formula  space group  case  functional  remark  result
Na3Li3Gd2F12  Ia-3d  -  ML-r2SCAN meta-GGA  without LO-TO splitting  highest-frequency Γ mode without LO–TO splitting 582 cm-1
Rh4MnS8  C222  (021) surface  ML-RPBE  -  adsorption energy of CO calculated with the RPBE functional -1.19 eV
bcc As  -  (111) face  ML-r2SCAN meta-GGA  -  workfunction 4.66 eV
orthorhombic GeSc6  Pbcm, #57  -  ML-r2SCAN meta-GGA  -  predicted band-gap energy 0.00 eV
BiInO3(100) [Pna2_1] on top of TiC(100) [Fm-3m]  -  -  ML-r2SCAN+rVV10  this method failed a lab check  work per unit area to separate the interface into two free surfaces 1.63 J m-2
orthorhombic CrInMnS4  Imma, #74  -  ML-r2SCAN meta-GGA  -  formation enthalpy -0.99 eV/atom
TaRu on top of Si(111)  -  -  ML-r2SCAN meta-GGA  -  interfacial energy per unit area (γ_int) -0.21 J m-2
hexagonal InN2Ti3  P6_3/mmc, #194  -  ML-r2SCAN+rVV10  -  formation enthalpy -1.50 eV/atom
Ca(NH2)2  P21/c  -  ML-HSEsol  -  formation enthalpy -0.62 eV/atom
P42/nmc ZrO2(100) on P-4m2 Ga2AsP(100) [zincblende (110)], fit 4  -  -  ML-r2SCAN+rVV10 with HSE06 band edges  -  valence-band offset (film minus the substrate) -3.74 eV
cubic MgSe4Zn3  P-43m, #215  Ce substitutional on Mg  an ML model of the study of a defect (r2SCAN, against HSE06's band edges, with one trapped carrier's self-interaction removed)  further charges may be stable  defect formation energy E_f (E_F at midgap, most favorable chemical potentials) 1.37 eV
orthorhombic Li2MgMn2O6  C222_1, #20  vacancy-mediated O self-diffusion, ion charge: -2, path: the easiest  ML-r2SCAN on a learned potential's paths  -  diffusion barrier 0.98 eV
orthorhombic InO3Sc  Pnma, #62  (100) face  ML-r2SCAN meta-GGA  -  ionization potential 6.47 eV
NbO(100) [Pm-3m] on top of CaZn2P2(0001) [P-3m1]  -  -  ML-r2SCAN+rVV10  this method failed a lab check  work per unit area to separate the interface into two free surfaces 2.32 J m-2
amorphous As22S78  -  -  ML-r2SCAN+rVV10  a learned potential made the glass  Young's modulus 11.3 GPa
tetragonal Al2Bi2KN3Zr8  P4/mmm, #123  -  ML-r2SCAN meta-GGA  -  formation enthalpy -0.98 eV/atom
monoclinic Bi2MgTe4  C2/m, #12  -  ML-HSE06 hybrid DFT  -  electronic dielectric constant 14.4
monoclinic KO6SrTaTi  Cm, #8  -  ML-r2SCAN+rVV10  -  shear modulus μ 83 GPa
amorphous Nb0.8Hf0.2O2.4 on GaP  -  -  ML-r2SCAN with hybrid band edges  a learned potential made the glass; this method failed a lab check  conduction-band offset (insulator minus the semiconductor) 0.22 eV
orthorhombic BaBiClO2  Cmcm, #63  vacancy on the Cl sublattice  ML-r2SCAN with HSE06 band edges  further charges may be stable  trap level E_t − E_v (0/−1) 3.90 eV
BaO/InGaAs2 stack  -  -  ML-r2SCAN with hybrid band edges  a learned potential made the glass; this method failed a lab check  conduction-band offset (insulator minus the semiconductor) 1.76 eV
hexagonal C6HfMg2Zr3  P6_3/mmc, #194  (10-18) face  ML-r2SCAN meta-GGA  -  workfunction 3.53 eV
Sr2Zr3V2W3O22  P21/m  -  ML-r2SCAN meta-GGA  without LO-TO splitting  highest-frequency Γ mode without LO–TO splitting 1007 cm-1
tetragonal CuGa2MgSe4  I-4, #82  -  ML-r2SCAN meta-GGA  -  formation enthalpy -0.73 eV/atom